Q: What does ML-r2SCAN give for Ca2ZnI5Br (Pmm2, #25)?
A: The clamped-ion permittivity ε_∞ computed with the r2SCAN functional is 3.53.

Q: What does ML-r2SCAN give for amorphous germanium aluminum oxide (Al/(Ge+Al) = 0.17) (remark: a learned potential made the glass)?
A: The estimated bandgap with tail states is 3.66 eV.

Q: What does ML-r2SCAN give for SrReO3 (Pnma, #62)?
A: The hole effective mass m_h* is 1.90 m_e.

Q: What does ML-r2SCAN give for a neutral germanium vacancy defect in Ti5Ge3 (P63/mcm, #193) (Ge-rich)?
A: The energy of formation is 4.02 eV.

Task: estimate the ML-r2SCAN result for Ce3ZrMn8Si8 (I4/mmm).
Answer: estimated VBM–CBM gap 0.00 eV

Q: What does ML-r2SCAN give for amorphous Na–Ta–Se (32 at.% Na, 25 at.% Ta and 43 at.% Se) (remark: a learned potential made the glass)?
A: The static dielectric constant is 14.1.

Q: What does ML-HSE06 + SOC give for the Hg0.3125Zn0.375Cd0.3125Se–Hg0.125Cd0.875S heterointerface (substrate: GaAs(110)) (remark: this method failed a lab check)?
A: The barrier height for holes going from Hg0.3125Zn0.375Cd0.3125Se to Hg0.125Cd0.875S is 0.76 eV.

Task: estimate the ML-r²SCAN with HSE06's shift result for amorphous La55Sc45 oxynitride with 13% N (remark: a learned potential made the glass; this method failed a lab check).
Answer: estimated Tauc gap 3.59 eV